Estimated by a model fitted to DFT

P6/mmm VB2(10-12) on Fm-3m Ag(110)
functional: estimated r²SCAN+rVV10
work of separation W_sep: 2.63 J m-2

Tl(10-11) (P6_3/mmc)/Cs2PtCl6(111) (Fm-3m)
functional: estimated r²SCAN+rVV10
remark: this method failed a lab check: work of separation
work of separation W_sep: 0.41 J m-2

CuGaSe2(110) (I-42d)/CdZnTe2(100) (P-4m2) [zincblende (110)]
functional: estimated r²SCAN+rVV10
work of separation W_sep: 0.2 J m-2

TiAl(001) (P4/mmm)/TiO(20-1) (C2/m)
functional: estimated r²SCAN+rVV10
work of separation W_sep: 3.19 J m-2

TiN(100) (Fm-3m)/Ir3Ge7(100) (Im-3m)
functional: estimated r²SCAN+rVV10
work of separation W_sep: 1.44 J m-2

Fm-3m Co2MnSi(111) on Pnma NiGe(011)
functional: estimated r²SCAN+rVV10
work of separation W_sep: 3.61 J m-2

P42/nmc Nb4O5(100) on Fm-3m Na2O(110)
functional: estimated r²SCAN+rVV10
remark: this method failed a lab check: work of separation
work of separation W_sep: 2.21 J m-2

Ni2In3(10-10) (P-3m1)/SrY2O4(100) (Pnma)
functional: estimated r²SCAN+rVV10
remark: this method failed a lab check: work of separation
work of separation W_sep: 0.88 J m-2

Pnma Ru2Si(100) on Pm-3m CuAu3(110)
functional: estimated r²SCAN+rVV10
work of separation W_sep: 3.49 J m-2

Pm-3m SrTiO3(100) on F-43m GaSb(100)
functional: estimated r²SCAN+rVV10
work of separation W_sep: 0.87 J m-2

Co(0001)/Mo5Si3(101) stack
functional: estimated r²SCAN+rVV10
remark: this method has passed no lab check, and failed one on pairs that react
work of separation W_sep: 4.1 J m-2

Y5Si3(10-10) (P6_3/mcm)/NbSe3(001) (P2_1/m)
functional: estimated r²SCAN+rVV10
work of separation W_sep: 2.37 J m-2